Machine-learning estimates, not calculations

Calculations on a hexagonal NiAs(10-11)/rhombohedral Sr2NI(0001) junction with surrogate r2SCAN+rVV10 (remark: this method failed a lab check: work of separation) yield a work of separation of 0.36 J/m².
Calculations on an orthorhombic PtGe2(110)/rock-salt MgO(100) junction with surrogate r2SCAN+rVV10 (remark: this method failed a lab check: work of separation) yield a work of separation of 0.46 J/m².